Rough figures, taken from calculations and perturbed at random

formula  symmetry  case  theory  remark  result
bixbyite In2O3  Ia-3  Mo on In's site next to interstitial H  approximate HSE  -  complex binding energy ((Mo_In-H_i)^{•••} formed from Mo_In^{••} + H_i^{•}, positive = bound) -0.55 eV
fluorite CaF2  -  complex formed by sodium substituting for calcium and sodium substituting for calcium  approximate HSE  -  (−1/−2) double acceptor level above the valence band 1.58 eV
monoclinic ZrO2  P2_1/c, no. 14  complex formed by lanthanum substituting for zirconium and fluorine substituting for oxygen  approximate HSE  -  complex binding energy ((F_O-La_Zr)^{×} formed from F_O^{•} + La_Zr′, positive = bound) 0.37 eV
monoclinic HfO2  P21/c  Mg on Hf's site next to N on O's site  approximate HSE  -  complex binding energy ((Mg_Hf-N_O)^{••} formed from Mg_Hf^{×} + N_O^{••}, positive = bound) 3.61 eV
beta-Si3N4  -  complex formed by a silicon antisite on the nitrogen site and phosphorus substituting for silicon  approximate HSE  P_Si–Si_N(0) can rearrange into a lower defect; P_Si–Si_N(-1) can rearrange into a lower defect; P_Si–Si_N can rearrange into a lower defect  (0/−1) acceptor level above the valence band 2.28 eV
4H-SiC  P6_3mc, no. 186  complex formed by scandium substituting for silicon and chlorine substituting for carbon  approximate HSE  -  complex binding energy ((Cl_C-Sc_Si)′′ formed from Cl_C′ + Sc_Si′, positive = bound) 0.87 eV
Ga2O3  C2/m  Ti migration by the vacancy mechanism, β-phase, on Ga's site, paired with a vacancy of Ga, charge -2  approximate r²SCAN  -  migration barrier Em in the [0 1 0] direction 2.5 eV
GaN  -  complex formed by tin substituting for gallium and carbon substituting for nitrogen  approximate HSE  the host may rearrange around C_N(+3)  complex binding energy (Fermi level at the valence band maximum, positive = bound) -0.34 eV
MgO  -  complex formed by an oxygen vacancy and an oxygen vacancy  approximate HSE  -  (+4/+3) transition level below the conduction band 4.54 eV
alpha-Al2O3  -  complex formed by zirconium substituting for aluminum and nitrogen substituting for oxygen  approximate HSE  -  complex binding energy ((N_O-Zr_Al)^{••} formed from N_O^{•} + Zr_Al^{•}, positive = bound) 0.11 eV
GaAs  -  complex formed by hydrogen at an interstitial site and beryllium substituting for gallium  approximate HSE  at or just beyond a band edge in HSE06  (0/−2) transition level above the valence band 1.2 eV
cubic Sc2O3  Ia-3, no. 206  complex formed by nitrogen substituting for oxygen and aluminum substituting for scandium  approximate HSE  -  complex binding energy ((Al_Sc-N_O)^{••} formed from Al_Sc^{×} + N_O^{••}, positive = bound) 0.81 eV
monoclinic HfZrO4  Pc, no. 7  complex formed by tungsten substituting for hafnium and silicon substituting for hafnium, an ordered alloy  approximate HSE  some electrons of Si_Hf–W_Hf(-3) may be the host's own  (−1/−3) transition level above the valence band 4.54 eV
sphalerite (ZnS)  -  complex formed by aluminum substituting for zinc and silver substituting for zinc  approximate HSE  -  (+1/0) donor level above the valence band -0.01 eV
zircon-type ZrSiO4  -  aluminum substituting for silicon  approximate HSE  -  (0/−1) acceptor level above the valence band 0.96 eV
BeO  P63mc  Si migration by the interstitial mechanism, wurtzite, charge 0  approximate HSE  The test that the top is a first-order saddle didn't settle  migration energy barrier Em parallel to the (0 0 1) plane 0.91 eV
AlN  -  complex formed by a nitrogen self-interstitial and zirconium substituting for aluminum  approximate HSE  -  complex binding energy ((Zr_Al-N_i)^{••} formed from Zr_Al^{•} + N_i^{•}, positive = bound) -0.69 eV
cubic diamond (C)  -  complex formed by substitutional sulfur and substitutional sulfur  approximate HSE  -  (0/−1) acceptor level above the valence band 4.3 eV
monoclinic InGaZnO4  P2/m, no. 10  complex formed by fluorine at an interstitial site and tin substituting for indium, an ordered alloy  approximate HSE  Sn_In–F_i(0) is lower with its parts further apart; Sn_In–F_i can rearrange into a lower defect; F_i can rearrange into a lower defect  complex binding energy (neutral defects, positive = bound) 2.25 eV
α-quartz SiO2  -  complex formed by fluorine at an interstitial site and boron substituting for silicon  approximate HSE  B_Si–F_i can rearrange into a lower defect; F_i can rearrange into a lower defect  complex binding energy ((B_Si-F_i)′ formed from B_Si′ + F_i^{×}, positive = bound) 0.14 eV
Si  -  complex formed by substitutional selenium and substitutional antimony  approximate HSE  -  (+1/0) donor level above the valence band 0.62 eV
rhombohedral LaAlO3  -  oxygen vacancy  approximate HSE  -  (+1/0) donor level below the conduction band 1.48 eV
2H-MoS2  -  complex formed by selenium substituting for sulfur and chlorine substituting for sulfur  approximate HSE  Cl_S–Se_S(0) has its parts in two layers  complex binding energy (Fermi level at the conduction band minimum, positive = bound) -0.33 eV
2H-WSe2  -  complex formed by chlorine substituting for selenium and chlorine substituting for selenium  approximate HSE  -  complex binding energy ((Cl_Se-Cl_Se)^{×} formed from Cl_Se^{×} + Cl_Se^{×}, positive = bound) 0.58 eV
tetragonal SrTiO3  -  complex formed by a titanium vacancy and an oxygen vacancy  approximate HSE  sensitive to the host's soft mode; the perfect host can distort, which the reference lacks; v_Ti can rearrange into a lower defect  complex binding energy (Fermi level at the conduction band minimum, positive = bound) 0.93 eV
hexagonal BN  P6_3/mmc, no. 194  diffusion of interstitial zinc, q = 0  approximate r²SCAN  -  migration energy barrier Em parallel to the (0 0 1) plane 0.13 eV